Machine-learning estimates, not calculations

ML-predicted HSE06 predicts that C on the O sublattice adjacent to the Re_Hf substitutional defect in monoclinic HfO2 (P21/c) (remark: shallow levels aren't counted) has a ε(-1/-2) above the valence band maximum of 4.76 eV.

ML-predicted HSE06 gives Ge on Zr's site next to Sr on Hf's site in HfZrO4 (Pc) (an ordered alloy) (remark: shallow levels aren't counted) a -2/-4 level, VBM-referenced of 4.56 eV.

ML-HSE06 predicts that one Na atom in place of a host Al atom and one C atom in an interstitial position on neighbouring sites in θ-Al2O3 (C2/m) (remark: shallow levels aren't counted) has a transition level above valence band (+2/+1) of 0.78 eV.

ML-estimated HSE06 predicts that the Ti-on-Ge substitution paired with one Na atom in place of a host Ge atom at nearest-neighbour distance in α-quartz GeO2 (P3121) (remark: shallow levels aren't counted) has a -1/-2 ionization level above the VBM of 3.07 eV.

ML-estimated HSE06 predicts that the Na_Ga substitutional defect as a nearest neighbour of substitutional Si on the Ga site in beta-Ga2O3 (C2/m) (remark: shallow levels aren't counted) has a +1/0 thermodynamic level (from VBM) of 0.87 eV.

estimated HSE06 gives a Ni atom at an interstitial site beside Cl in place of one N atom in Si2N2O (Cmc21) (remark: shallow levels aren't counted) a 0/-2 ionization level above the VBM of 5.7 eV.

ML-estimated HSE06 gives interstitial H next to interstitial K in wurtzite AlN (remark: shallow levels aren't counted) a thermodynamic charge transition level (+2/0) from the valence band of 2.65 eV.

ML-HSE06 predicts that the first-neighbour pair formed by one Ni atom in place of a host Ti atom and the Sc-on-Ti substitution in tetragonal SrTiO3 (remark: shallow levels aren't counted) has a ε(0/-1) − E_V of 0.52 eV.

ML-predicted HSE06 gives the 1NN complex of C substituting for O with the Be_i defect in α-quartz SiO2 (P3221) (remark: shallow levels aren't counted) a 0/-1 ionization level above the VBM of 6.92 eV.

ML-predicted HSE06 gives the S_N-Zr_Si pair in β-Si3N4 (remark: shallow levels aren't counted) a +1/0 thermodynamic level (from VBM) of 3.39 eV.

estimated HSE06 gives a single N vacancy paired with the Se_N substitutional defect at nearest-neighbour distance in α-GaN (remark: shallow levels aren't counted) a ε(+2/+1) referenced to the valence band edge of 2.4 eV.

surrogate HSE06 predicts that W on C's site next to interstitial Cu in 3C-SiC (remark: shallow levels aren't counted) has a transition level for +1/0 relative to the VBM of 2.04 eV.